Surrogate-model predictions for real and hypothetical materials:

Calculations on monoclinic samarium oxymolybdate(110) with ML-r2SCAN yield a specific surface energy of 0.9 J/m². With ML-r²SCAN+rVV10, we obtain for BCN:H glass (35 at.% B, 13 at.% C, 14 at.% N and 38 at.% H, 1.851 g/cm3) (remark: a learned potential made the glass) an elastic modulus of 131 GPa. With ML-HSE06, we obtain for CoTe4P2Ir3 (Fd-3m) a predicted VBM–CBM gap of 0.1 eV. With ML-r2SCAN, we obtain for the a-SiO2/a-HfO2 interface with Be–Nb oxide interlayer (cation ratio 50:50) (remark: a learned potential made the glass; this method failed a lab check; the HfO2 is largely crystalline) a ΔVth of -0.03 V. With ML-r²SCAN+rVV10 with HSE06 band edges, we obtain for Fd-3m ZnCr2O4(111) on F-43m InP(110) a valence band offset (ZnCr2O4 relative to InP) of -1.2 eV. With ML-r²SCAN+rVV10, we obtain for La–Sr–O–N glass (35 at.% La, 7.7 at.% Sr, 51.6 at.% O and 5.7 at.% N) (remark: a learned potential made the glass) an elastic modulus of 67 GPa. With ML-r2SCAN, we obtain for ZnGaF6(103) (P-1) an ionisation energy of 9.3 eV. Calculations on Bi (0001)/CuAlTe2 (001) with ML-r²SCAN+rVV10 with HSE06 band edges (remark: this method failed a lab check) yield an electron barrier height of 1.1 eV. With ML-r²SCAN+U, we obtain for BaCoSeO6 (P-31c) a bulk modulus B0 of 114 GPa. Calculations on Al/B site exchange in Ag2AlBS4 (I-4) (charge: 0) with ML-r2SCAN yield an energy required to interchange two atoms on nearby lattice sites of 0.2 eV. With ML-r2SCAN, we obtain for Hf12Sc2Ti3B6C15(10-1) (Pm) a work function φ of 3.7 eV. Calculations on KAuPO2S (R3) with ML-r²SCAN+rVV10 yield an average electron effective mass of 0.7 m0.